Crystal  Symmetry  Theory  Remark  Result
a-Ta$_{3}$Sb$_{10}$Te$_{69}$S$_{18}$  -  ML-r2SCAN+rVV10  a learned potential made the glass  mean coordination 2.4
tetragonal Cs$_{3}$W$_{2}$NCl$_{10}$  I4/mmm, No. 139  ML-r2SCAN+U+rVV10  -  hole mass (in the ab plane) 8.3 m_e
triclinic Nd$_{3}$Al$_{2}$RhO$_{9}$  P-1, No. 2  ML-r2SCAN shifted to the HSE06 gap  -  birefringence at 589 nm 0.046
Ba3CaB24  P4/mmm  ML-r2SCAN  -  interband ε2 (1.5 eV) 0.264